| Crystal | Symmetry | Case | Theory | ΔEf [eV] |
|---|---|---|---|---|
| Ba₂GaNbO₆ | Fm3̄m | neutral barium vacancy defect (Vac_Ba), Ba-rich | ML-r²SCAN | 9.9 |
| Ti₂GeN | P6₃/mmc | neutral germanium vacancy defect (Vac_Ge), Ge-rich | ML-r²SCAN | 1.4 |
| Hf₂GeO₆ | P2₁2₁2₁ | neutral oxygen vacancy defect (Vac_O), O-rich | ML-r²SCAN | 4.6 |
| TiGeTe | P4/nmm | neutral Te vacancy, Te-rich | ML-r²SCAN | 2.6 |
| Ac₄Te₃Se₃ | Pnma | neutral selenium vacancy defect (Vac_Se), Se-rich | ML-r2SCAN+rVV10 | 4.3 |
| Sr₁₆Ge₃As₂Te₇ | P1 | neutral tellurium vacancy defect (Vac_Te), Te-rich | ML-r2SCAN+rVV10 | 4.5 |
| Al₄SnO₈ | C2/m | neutral oxygen vacancy defect (Vac_O), O-rich | ML-r²SCAN | 5.1 |
| CaMg₅Zn₄ | P4/mmm | neutral calcium vacancy defect (Vac_Ca), Ca-rich | ML-r²SCAN | 1.6 |
| Ca₆Ni₂Ag | Immm | neutral nickel vacancy defect (Vac_Ni), Ni-rich | ML-r²SCAN | 0.2 |
| Sn3TiO8 | P3221 | neutral Ti vacancy, Ti-rich | ML-r²SCAN | 14.6 |
| MnSc₄P₃ | P6₃/mmc | neutral manganese vacancy defect (Vac_Mn), Mn-rich | ML-r²SCAN | 0.5 |
| MnReCr₁₀N₁₂ | P4mm | neutral nitrogen vacancy defect (Vac_N), N-rich | ML-r²SCAN | 0.6 |
| GeSiTe3 | P-1 | neutral Ge vacancy, Ge-rich | ML-r2SCAN+rVV10 | 1.2 |
| Mg₃CdIn₄Te₁₀ | P1 | neutral tellurium vacancy defect (Vac_Te), Te-rich | ML-r2SCAN+rVV10 | 1.9 |
| Ca₄PNO | Cmcm | neutral calcium vacancy defect (Vac_Ca), Ca-rich | ML-r2SCAN+rVV10 | 3.6 |
| Ga₂SiMoAu₂O₅ | R3m | neutral oxygen vacancy defect (Vac_O), O-rich | ML-r²SCAN | 4.3 |